Properties predicted by machine learning for known or invented materials

an ML model of the study of adsorption in HSE06+D4 (starting from r2SCAN's structures) run on SrNi₈Al₄ [#139], (105)-oriented surface finished: HCOO adsorption energy (HSE06+D4) = -3.05 eV
an ML model of the study of adsorption in HSE06 (starting from r2SCAN+rVV10's structures) run on GeSi2O6 [P-1], (010) surface finished: HSE06-calculated oxygen adsorption energy ΔE_O = 3.90 eV
an ML model of the study of adsorption in HSE06 (starting from r2SCAN's structures) run on V₃Pt [#63], (112)-oriented surface finished: HSE06-calculated hydrogen adsorption energy ΔE_H = -1.11 eV
an ML model of the study of adsorption in HSE06+D4 (starting from r2SCAN's structures) run on LaMgCrB8 [P63/m], (0001) surface finished: sulfur adsorption energy E_ads at the HSE06-D4 level = -2.95 eV
ML-RPBE run on Sc₃NiC₄ [#71], (001)-oriented surface finished: ΔE_ads(OH) at the RPBE level = -1.74 eV
ML-RPBE run on SiSe₂ [#43], (110)-oriented surface finished: DFT (RPBE) adsorption energy for H* = 0.42 eV
ML-r2SCAN meta-GGA run on kappa-Na₂Si₂O₅, (010)-oriented surface finished: r²SCAN adsorption energy of COOH = 0.03 eV
an ML model of the study of adsorption in HSE06+D4 (starting from r2SCAN's structures) run on RuPd2Zn9 [I4/mmm], (1112) surface finished: OH adsorption energy (HSE06+D4) = -0.34 eV
ML-RPBE run on Sc₄CuAgGa₂ [#166], (10-14)-oriented surface finished: ΔE_ads(HCOO) at the RPBE level = -3.37 eV
ML-RPBE run on LaRhSb₂ [#129], (101)-oriented surface finished: DFT (RPBE) adsorption energy for O* = -0.82 eV
ML-RPBE run on MnRuGa [#63], (010)-oriented surface finished: DFT (RPBE) adsorption energy for O* = -0.05 eV
ML-BEEF-vdW, on RPBE's structures run on Cu₄Sn₂SbAs [#191], (0001)-oriented surface finished: BEEF-vdW-computed energy of adsorption for OOH = 3.71 eV